These calculated values have been blurred a little, so none is exact

| Compound | Symmetry | System | Functional | Remark | Result |
|---|---|---|---|---|---|
| monoclinic HfO2 | P21/c | Y on Hf's site next to Y on Hf's site | approximate HSE06 | the host may rearrange around Y_Hf–Y_Hf(+1); the host may rearrange around Y_Hf(+1) | stabilization energy of the pair in Y_Hf(0) + Y_Hf(+1) → Y_Hf–Y_Hf(+1) 0.06 eV |
| diamond-cubic Ge | - | extra, interstitial H atom beside a S_Ge substitution | approximate HSE06 | - | Fermi-level-dependent binding energy at the valence band's top 1.04 eV |